Properties predicted by machine learning for possibly hypothetical materials (not first-principles results):

With ML-r²SCAN+rVV10, we obtain for amorphous Si72Ca21Na7 oxide (remark: a learned potential made the glass) a per-atom formation energy of -3.04 eV atom⁻¹.
With ML-r2SCAN, we obtain for Sc3Ni8Ga [R3m, #160] a bulk resistivity at room temperature of 48 μΩ-cm.